Machine-learned estimates follow: all values approximate what the named method would give, and none is a calculation or measurement. Some random noise has been added.

Estimated r2SCAN relaxed work of separation (impurity left on the energetically preferred surface) for the Sb(0001)/corundum-type Al2O3(0001) boundary decorated with 4.4e14 atoms/cm² of B (remark: not checked against measurements): 0.8 J/m2.
Next is a complex of the vanadium-on-Ge substitution and Nb at an interstitial site at nearest-neighbour separation in quartz-type GeO2 (remark: all defects neutral), where estimated HSE06 puts the defect-pair binding energy at about 1.4 eV.
Result for an interface between LaPd3 and Si(001) containing Bi on the Si sublattice (remark: an idealized interface), estimated r2SCAN level, solute segregation energy (energy with the dopant at its preferred interface site less that with it in the semiconductor): -1.34 eV.
What does estimated r2SCAN give for the segregation energy (minimum dopant energy over interface sites minus its energy within the semiconductor) of Bi at a site normally held by Si at the interface that Si(110) forms with YPt2 (remark: an idealized interface)? -1.61 eV.
Within estimated r2SCAN, the dopant segregation energy (best interface site relative to the semiconductor interior, negative if the interface is preferred) for the Cl_i defect at the boundary between Ge(001) and a film of amorphous Lu0.8Nb0.2O1.7 (remark: an idealized interface; a learned potential made the glass) comes to about -3.9 eV.
If estimated r2SCAN is used for NiGa on Si(001) with a single Zr interstitial at the interface (remark: an idealized interface), the resulting best-site segregation energy is -2.73 eV.
Estimated r2SCAN relaxed work of adhesion for Pt(111)/MgO(110) (rock salt structure) with B impurities at 9.2e14 cm⁻² between film and substrate (remark: not checked against measurements): 2.6 J/m².
The relaxed separation work (lower of the values for leaving the impurity on the film or on the substrate) for the Cu(111)/LaGaO3(100) (orthorhombic perovskite structure) junction incorporating Mn at 0.55 monolayer coverage (remark: this method failed a lab check: a work of adhesion's change between two substrates), according to estimated r2SCAN+rVV10, is 2.1 J/m2.
Estimated binding energy (energy released when two neutral defects form a neutral pair) for Cu at an interstitial site and a single Re atom replacing Ge in adjacent positions in the Ge lattice (estimated HSE06): 1.6 eV.
The predicted pair dissociation energy (energy needed to split the neutral pair into isolated neutral defects) for the La-on-Si substitution and the Cl-on-O substitution on neighbouring sites in orthorhombic Si2N2O, using estimated HSE06, is about 6.57 eV.
System: interstitial Fe adjacent to vanadium on the In sublattice in InGaAs2 (remark: all defects neutral); functional: estimated HSE06; binding energy: about 1.5 eV.
Q: What is the estimated r2SCAN segregation energy (best interface site versus semiconductor bulk, negative values favour pile-up) for an interface between GdSi (FeB type) and Ge(001) containing Be occupying one Ge site (remark: an idealized interface)? A: -1.3 eV.
